# Learned estimates of DFT results for possibly hypothetical materials

Calculations on amorphous Co₂₆Cr₆₁Si₁₃ with ML-r2SCAN meta-GGA (remark: a learned potential made the glass) yield a formation energy per atom (E_form) of 0.22 eV atom⁻¹. With ML-r2SCAN+rVV10, we obtain for amorphous Si₀.₆₆Y₀.₃₄OxNy (N/(N+O) = 0.5) (remark: a learned potential made the glass) a formation energy per atom (E_form) of -2.30 eV atom⁻¹. With ML-r2SCAN+rVV10, we obtain for amorphous Sn55Ba42Mo3 oxide (remark: a learned potential made the glass) a formation energy per atom (E_form) of -2.27 eV atom⁻¹. Calculations on amorphous Zr65Ti27B8 with ML-r2SCAN meta-GGA (remark: a learned potential made the glass) yield a formation energy per atom (E_form) of 0.06 eV atom⁻¹. Calculations on amorphous La₀.₄Zr₀.₃₅Si₀.₂₅O₁.₈ with ML-r2SCAN+rVV10 (remark: a learned potential made the glass) yield a formation energy per atom (E_form) of -3.57 eV atom⁻¹. Calculations on amorphous As₁₃Ge₁₅Se₁₄Te₅₈ with ML-r2SCAN+rVV10 (remark: a learned potential made the glass) yield a formation energy per atom (E_form) of 0.04 eV atom⁻¹. Calculations on amorphous Si₀.₇₅Al₀.₂₅OxNy (N/(N+O) = 0.5) with ML-r2SCAN+rVV10 (remark: a learned potential made the glass) yield a formation energy per atom (E_form) of -1.98 eV atom⁻¹. Calculations on amorphous Ge₁₈Se₄₃Te₃₉ with ML-r2SCAN+rVV10 (remark: a learned potential made the glass) yield a formation energy per atom (E_form) of -0.04 eV atom⁻¹. With ML-r2SCAN+rVV10, we obtain for amorphous Ag₁₁Ga₆Se₈₃ (remark: a learned potential made the glass) a formation energy per atom (E_form) of -0.01 eV atom⁻¹. With ML-r2SCAN+rVV10, we obtain for amorphous Hf₀.₄₆K₀.₃Ge₀.₂₄O₁.₅₅ (remark: a learned potential made the glass) a formation energy per atom (E_form) of -2.90 eV atom⁻¹. With ML-r2SCAN+rVV10, we obtain for amorphous Si53Al47 oxynitride with 6% N (remark: a learned potential made the glass) a formation energy per atom (E_form) of -2.91 eV atom⁻¹. With ML-r2SCAN+rVV10, we obtain for amorphous In₀.₅₂Nb₀.₄₃Si₀.₀₅O₁.₉₅₅ (remark: a learned potential made the glass) a formation energy per atom (E_form) of -2.41 eV atom⁻¹. Calculations on amorphous Hf₀.₅₄Zr₀.₃₇Ca₀.₀₉O₁.₉₁ with ML-r2SCAN+rVV10 (remark: a learned potential made the glass) yield a formation energy per atom (E_form) of -3.69 eV atom⁻¹. With ML-r2SCAN+rVV10, we obtain for amorphous Zn₀.₅Sn₀.₂₅In₀.₁₉Al₀.₀₆O₁.₃₇₅ (remark: a learned potential made the glass) a formation energy per atom (E_form) of -1.77 eV atom⁻¹. With ML-r2SCAN+rVV10, we obtain for amorphous N₁₅Nb₃₉Ta₄₆ (mass density 2.701 g cm⁻³) (remark: a learned potential made the glass) a formation energy per atom (E_form) of -0.04 eV atom⁻¹. Calculations on amorphous Zn₀.₈₆Zr₀.₁₁Hf₀.₀₃O₁.₁₄ with ML-r2SCAN+rVV10 (remark: a learned potential made the glass) yield a formation energy per atom (E_form) of -1.94 eV atom⁻¹. With ML-r2SCAN meta-GGA, we obtain for amorphous B₂₅Fe₅₂La₂₃ (remark: a learned potential made the glass) a formation energy per atom (E_form) of 0.04 eV atom⁻¹. Calculations on amorphous Al₀.₉₇Hf₀.₀₃OxNy (N/(N+O) = 0.85) with ML-r2SCAN+rVV10 (remark: a learned potential made the glass) yield a formation energy per atom (E_form) of -1.62 eV atom⁻¹. Calculations on amorphous Zr₀.₄₈Y₀.₂Al₀.₁₇Ba₀.₁₅O₁.₆₆₅ with ML-r2SCAN+rVV10 (remark: a learned potential made the glass) yield a formation energy per atom (E_form) of -3.59 eV atom⁻¹. Calculations on amorphous B₁₀Fe₇₉Ta₁₁ with ML-r2SCAN meta-GGA (remark: a learned potential made the glass) yield a formation energy per atom (E_form) of 0.09 eV atom⁻¹. Calculations on amorphous La₀.₆₉Y₀.₃₁OxNy (N/(N+O) = 0.2) with ML-r2SCAN+rVV10 (remark: a learned potential made the glass) yield a formation energy per atom (E_form) of -3.18 eV atom⁻¹. Calculations on amorphous Fe50Co24P26 with ML-r2SCAN meta-GGA (remark: a learned potential made the glass) yield a formation energy per atom (E_form) of -0.17 eV atom⁻¹. With ML-r2SCAN+rVV10, we obtain for amorphous As₄₀In₇S₃₄Se₁₉ (remark: a learned potential made the glass) a formation energy per atom (E_form) of -0.12 eV atom⁻¹. With ML-r2SCAN+rVV10, we obtain for amorphous Si₀.₈₁B₀.₁₁La₀.₀₈O₁.₉₀₅ (remark: a learned potential made the glass) a formation energy per atom (E_form) of -2.99 eV atom⁻¹. Calculations on amorphous Si56B18Al17Mg9 oxide with ML-r2SCAN+rVV10 (remark: a learned potential made the glass) yield a formation energy per atom (E_form) of -2.92 eV atom⁻¹. Calculations on amorphous Sb₀.₂Se₀.₈ with ML-r2SCAN+rVV10 (remark: a learned potential made the glass) yield a formation energy per atom (E_form) of -0.02 eV atom⁻¹. Calculations on amorphous Co89Sr11 with ML-r2SCAN meta-GGA (remark: a learned potential made the glass) yield a formation energy per atom (E_form) of 0.14 eV atom⁻¹. Calculations on amorphous Si₀.₄₆Zr₀.₃₃Al₀.₂₁O₁.₈₉₅ with ML-r2SCAN+rVV10 (remark: a learned potential made the glass) yield a formation energy per atom (E_form) of -3.21 eV atom⁻¹. With ML-r2SCAN meta-GGA, we obtain for amorphous Ba₉Co₇₅Zr₁₆ (remark: a learned potential made the glass) a formation energy per atom (E_form) of 0.06 eV atom⁻¹. With ML-r2SCAN+rVV10, we obtain for amorphous Si₀.₇₉H₀.₂₁ (mass density 1.802 g cm⁻³) (remark: a learned potential made the glass) a formation energy per atom (E_form) of 0.26 eV atom⁻¹. Calculations on amorphous Si₀.₇Zr₀.₂₃Ge₀.₀₇O₂ with ML-r2SCAN+rVV10 (remark: a learned potential made the glass) yield a formation energy per atom (E_form) of -3.01 eV atom⁻¹. With ML-r2SCAN+rVV10, we obtain for amorphous Zr₀.₄₈Ti₀.₂₈Hf₀.₁₂Si₀.₁₂O₂ (remark: a learned potential made the glass) a formation energy per atom (E_form) of -3.49 eV atom⁻¹.